Machine-learning estimates, not calculations

surrogate r2SCAN+rVV10 predicts that a rhombohedral ZnTiO3(10-14)/polar orthorhombic ZrO2(100) junction has a work of separation (WoS) of 1.5 J m-2. surrogate r2SCAN+rVV10 predicts that an orthorhombic Fe3Al2Si4(021)/tetragonal CuAlSe2(110) junction (remark: this method failed a lab check: work of separation) has a work of separation (WoS) of 1.2 J m-2.